Every entry in this file is a machine-learned estimate of what the listed functional would return, not a calculated or measured result. Some random noise has been added.

Applied to the B_i defect trapped by the GeV cluster in Si (Fd-3m), ML-estimated HSE06 gives the interstitial detachment energy (cost of moving the added interstitial far from the cluster, all species neutral) as 7.53 eV.
For the dopant-decorated vacancy N2V in Ge (Fd-3m) after capturing the Au_i defect, we find the ML-estimated HSE06 trapping energy (energy released when the neutral cluster binds one more neutral interstitial) to be 3.98 eV.
Result for the Ge vacancy with interstitial Nb as its nearest neighbour in SiGe, ML-estimated HSE06 level, defect-pair binding energy (all species neutral, positive for attraction): about 2.1 eV.
Method: ML-estimated HSE06; property: interstitial trapping energy (energy before capture minus energy after, neutral charge states throughout); structure: Ru at an interstitial site held at the vacancy-centred Al4V cluster in Ge (Fd-3m); value: 2.8 eV.
For the incremental interstitial binding energy of a single Pt interstitial trapped by a vacant site bordered by one Se in substitutional positions in germanium (remark: all defects neutral), ML-estimated HSE06 yields 3.1 eV.
For the neutral-state binding energy of SiGe (F-43m) with one H atom in place of a host Si atom sitting right next to the Hf interstitial, ML-estimated HSE06 yields 2.8 eV.
For substitutional Cd on the Si site as a nearest neighbour of one Ru atom in place of a host Ge atom in SiGe, ordered as zinc blende (the real alloy is random), the pair binding energy (energy of the isolated neutral defects minus that of the neutral pair) expected from ML-estimated HSE06 is -0.23 eV.
The pairwise binding energy for a complex of one Hf atom in an interstitial position and Sb at a site normally held by Si at nearest-neighbour separation in SiGe, ordered as zinc blende (the real alloy is random) (remark: all defects neutral), according to ML-estimated HSE06, is 0.0 eV.
The ML-estimated HSE06 value of the pair dissociation energy (energy needed to split the neutral pair into isolated neutral defects) for an extra Ni atom between lattice sites and Pd on a host lattice site on neighbouring sites in Si is 1.8 eV.
Based on ML-estimated HSE06, the interstitial trapping energy (energy before capture minus energy after, neutral charge states throughout) for an interstitial B atom trapped by a vacancy whose nearest neighbours include two Zn in Ge is estimated at 4.23 eV.
The ML-estimated HSE06 data give the defect-pair binding energy for a complex of one Re atom in place of a host Si atom and a single H atom replacing Si at nearest-neighbour separation in Si (remark: all defects neutral) as about 2.1 eV.
Based on ML-estimated HSE06, the pair stabilization energy (energy saved by combining two neutral defects into a neutral complex) for the nearest-neighbour configuration of the Co-on-Ge substitution and an extra Ta atom between lattice sites in SiGe is estimated at 2.5 eV.
Going by ML-estimated HSE06, the defect-pair binding energy for the Ru interstitial with the W_i defect as its nearest neighbour in Si (remark: all defects neutral) should be 1.0 eV.
Within ML-estimated HSE06, the defect binding energy (pair and separate parts all uncharged, positive means bound) for Si (Fd-3m) containing a single vanadium interstitial and substitutional Mo on the Si site as nearest neighbours comes to about 2.3 eV.
Evaluating the neutral-interstitial binding energy for Ti at an interstitial site held at a single Se4V defect in Si (Fd-3m) with ML-estimated HSE06 gives 0.7 eV.
In the case of the defect in Ge made by adding Cl at an interstitial site to a single AlV defect, the sequential binding energy (energy with which the preformed neutral cluster holds one further neutral interstitial) from ML-estimated HSE06 is 2.9 eV.
